compound, symmetry, case, method, remark, result
elpasolite Cs2NaErCl6, -, O-on-Cl substitution (O_Cl), ML-r2SCAN+rVV10 with HSE06 band edges, further charges may be stable; 4f levels left out, (0/-1) charge transition level below the CBM 4.3 eV
cubic BaCu3O4, Pm-3n, -, ML-HSE, -, electronic dipole polarizability 14 Å³ per formula unit